# Predictions of a model fitted to DFT for known or invented materials

Q: What does ML-r2SCAN give for ReMg2O4 in Imma?
A: The formation energy is -2.3 eV per atom.

Q: What does ML-r2SCAN give for SrGe/4H-SiC (000-1)?
A: The interface energy is 1.8 J/m².

Q: What does ML-r2SCAN give for Pt6Ni2In5Ti3 in P1?
A: The shear modulus is 50 GPa.

Q: What does ML-r2SCAN+rVV10 give for Sb (01-12)/monolayer phosphorene?
A: The unrelaxed work of separation is 0.4 J/m².

Task: estimate the ML-r2SCAN result for the (0001) surface of Mg2FeAs3 in P63/mmc.
Answer: work function 4.1 eV

Q: What does ML-r2SCAN give for Er4Zn3O9 in R-3?
A: The mean linear thermal expansion at 300 K is 5 ppm/K.

Q: What does ML-HSE06 give for LiBaC in P-6m2?
A: The predicted band gap is 0.0 eV.

Q: What does ML-r2SCAN give for a pair of Hf_Y and Y_Hf antisite defects in TiHf3Y3As4N4 in Pmmm (charge: 0)?
A: The energy to exchange two nearby atoms is 0.0 eV.

Q: What does ML-HSE06 give for Mo2BiF11 in Ibam?
A: The electronic permittivity is 2.7.

Task: estimate the ML-r2SCAN result for La5AlFeSi2C2 in I222.
Answer: plasma frequency 1.4 eV

Q: What does ML-RPBE give for the (0001) face of W9LaO28 in P6mm?
A: The adsorption energy of N by RPBE is 1.2 eV.

Task: estimate the ML-r2SCAN+rVV10 result for In6Te4SeS in P-4m2.
Answer: bulk modulus 27 GPa

Q: What does ML-r2SCAN give for AgBiO2 in Pm?
A: The formation energy is -0.8 eV per atom.

Q: What does ML-r2SCAN+rVV10 give for a neutral Sb vacancy in PbSb2F12 in P-1 (Sb-rich)?
A: The formation energy is 14.0 eV.

Q: What does ML-r2SCAN give for GaTi2Si3 in C222?
A: The formation energy is -0.5 eV per atom.

Task: estimate the ML-r2SCAN result for Hf3Si2 on GaN(000-1).
Answer: interface energy 0.0 J/m²